According to ML-r2SCAN+rVV10, a neutral Mn vacancy in MnSn2S4 (Cmmm) (Mn-rich) has an energy of formation of 2.44 eV.
At the ML-r2SCAN meta-GGA level, a neutral vacant O site in LiK2BP2O8 (P2_1/c) (O-rich regime) shows an energy of formation of 4.61 eV.
At the ML-r2SCAN meta-GGA level, a neutral vacant Sb site in Sr4Sb14O23 (Pmmn) (Sb-rich regime) shows an energy of formation of 2.67 eV.
At the ML-r2SCAN+rVV10 level, a neutral Te vacancy in AlSbTeS2 (Cmc21) (Te-rich) shows an energy of formation of 1.81 eV.
According to ML-r2SCAN+rVV10, a neutral vacant Se site in MgLaAsSe (P3m1) (Se-rich regime) has an energy of formation of 4.70 eV.
According to ML-r2SCAN+U, a neutral vacant O site in FeMn7Te4O24 (R-3) (O-rich regime) has an energy of formation of 2.04 eV.
At the ML-r2SCAN meta-GGA level, a neutral vacant O site in IrOCl3 (P4_2/mnm) (O-rich regime) shows an energy of formation of 2.40 eV.
According to ML-r2SCAN+rVV10, a neutral vacant I site in PdMn2I2 (P-3m1) (I-rich regime) has an energy of formation of 2.41 eV.